Neural-network predictions for materials that may not exist:

Calculations on IrHfIn7O8 (space group F-43m, no. 216) (300 K) with ML-DFT (r2SCAN) yield a lattice thermal conductivity at a grain size of 100 nm of 3.46 W/m-K.

Calculations on InNb2CuSe4 (space group I-42m, no. 121) (300 K) with ML-DFT (r2SCAN) yield a lattice thermal conductivity at a grain size of 100 nm of 1.34 W/m-K.

Calculations on Al4BiLiS8 (space group R3m, no. 160) (300 K) with ML-DFT (r2SCAN) yield a lattice thermal conductivity at a grain size of 100 nm of 2.27 W/m-K.

Calculations on RuCoLuO6 (space group P4_2nm, no. 102) (300 K) with ML-r2SCAN+U yield a lattice thermal conductivity at a grain size of 100 nm of 3.34 W/m-K.

Calculations on arsenic(V) oxide (space group Fdd2, no. 43) (300 K) with ML-DFT (r2SCAN) yield a lattice thermal conductivity at a grain size of 100 nm of 2.33 W/m-K.

With ML-DFT (r2SCAN), we obtain for KPbMg2B2O6F (space group P-31c, no. 163) (300 K) a lattice thermal conductivity at a grain size of 100 nm of 1.77 W/m-K.

With ML-DFT (r2SCAN), we obtain for Al4MnCdS8 (space group C2, no. 5) (300 K) a lattice thermal conductivity at a grain size of 100 nm of 3.02 W/m-K.

With ML-DFT (r2SCAN), we obtain for Gd2Cu2O5 (space group Pbam) (at 300 K) a lattice thermal conductivity at a grain size of 100 nm of 2.43 W/m-K.

Calculations on cadmium pyrophosphate (space group C2/m, no. 12) (300 K) with ML-DFT (r2SCAN) yield a lattice thermal conductivity at a grain size of 100 nm of 2.11 W/m-K.

With ML-DFT (r2SCAN), we obtain for cubic perovskite rubidium calcium fluoride (300 K) a lattice thermal conductivity at a grain size of 100 nm of 1.96 W/m-K.

Calculations on Sr5AlCu5F24 (space group P-1) (at 300 K) with ML-DFT (r2SCAN) yield a lattice thermal conductivity at a grain size of 100 nm of 1.14 W/m-K.

With ML-DFT (r2SCAN), we obtain for TiTa(PO4)3 (space group R3c) (at 300 K) a lattice thermal conductivity at a grain size of 100 nm of 1.34 W/m-K.

With ML-DFT (r2SCAN), we obtain for AgZnInS4 (space group Imma) (at 300 K) a lattice thermal conductivity at a grain size of 100 nm of 1.44 W/m-K.

Calculations on NaAgThSe3 (space group Cmcm) (at 300 K) with ML-r2SCAN+rVV10 yield a lattice thermal conductivity at a grain size of 100 nm of 0.89 W/m-K.

With ML-DFT (r2SCAN), we obtain for Ti2PoO6 (space group Pnma) (at 300 K) a lattice thermal conductivity at a grain size of 100 nm of 2.34 W/m-K.

With ML-DFT (r2SCAN), we obtain for ordered Hg0.5Zn0.5Te (space group Cm, no. 8) (300 K) a lattice thermal conductivity at a grain size of 100 nm of 0.71 W/m-K.

Calculations on AlCuOS (space group P2_1/c, no. 14) (300 K) with ML-DFT (r2SCAN) yield a lattice thermal conductivity at a grain size of 100 nm of 1.82 W/m-K.

Calculations on GdY2InFe2Se4S3 (space group P-1) (at 300 K) with ML-DFT (r2SCAN) yield a lattice thermal conductivity at a grain size of 100 nm of 0.69 W/m-K.

Calculations on BiInSe3 (space group R3m) (at 300 K) with ML-r2SCAN+rVV10 yield a lattice thermal conductivity at a grain size of 100 nm of 0.91 W/m-K.

Calculations on nickel(II) tungstate (space group I4_1md, no. 109) (300 K) with ML-r2SCAN+U yield a lattice thermal conductivity at a grain size of 100 nm of 5.6 W/m-K.

With ML-DFT (r2SCAN), we obtain for ordered Zn0.5Mg0.5Se (space group P3m1, no. 156) (300 K) a lattice thermal conductivity at a grain size of 100 nm of 6.6 W/m-K.

With ML-DFT (r2SCAN), we obtain for ZrYCuSe4 (space group Imma, no. 74) (300 K) a lattice thermal conductivity at a grain size of 100 nm of 1.75 W/m-K.

Calculations on Cs4Sr3Se2S3 (space group P63/mmc) (at 300 K) with ML-DFT (r2SCAN) yield a lattice thermal conductivity at a grain size of 100 nm of 1.05 W/m-K.

Calculations on Hg2MgCaTe2Se2 (space group P1, no. 1) (300 K) with ML-DFT (r2SCAN) yield a lattice thermal conductivity at a grain size of 100 nm of 0.397 W/m-K.

With ML-DFT (r2SCAN), we obtain for ordered MgTe0.5S0.5 (space group P3m1, no. 156) (300 K) a lattice thermal conductivity at a grain size of 100 nm of 5.9 W/m-K.

With ML-DFT (r2SCAN), we obtain for ScAl2O4(OH) (space group P31) (at 300 K) a lattice thermal conductivity at a grain size of 100 nm of 6.5 W/m-K.

Calculations on Mn3CaBa2O9 (space group P2_1, no. 4) (300 K) with ML-r2SCAN+U yield a lattice thermal conductivity at a grain size of 100 nm of 2.28 W/m-K.

Calculations on Mg6HfO8 (space group Fm-3m) (at 300 K) with ML-DFT (r2SCAN) yield a lattice thermal conductivity at a grain size of 100 nm of 5.2 W/m-K.

Calculations on CaAl4Sb6O16 (space group C2) (at 300 K) with ML-DFT (r2SCAN) yield a lattice thermal conductivity at a grain size of 100 nm of 1.85 W/m-K.

With ML-DFT (r2SCAN), we obtain for Sn2Ba (space group Pnma, no. 62) (300 K) a lattice thermal conductivity at a grain size of 100 nm of 0.64 W/m-K.

With ML-DFT (r2SCAN), we obtain for InErTe2 (space group R-3m, no. 166) (300 K) a lattice thermal conductivity at a grain size of 100 nm of 0.88 W/m-K.

Calculations on FeLa3O6 (space group Pc, no. 7) (300 K) with ML-r2SCAN+U yield a lattice thermal conductivity at a grain size of 100 nm of 1.77 W/m-K.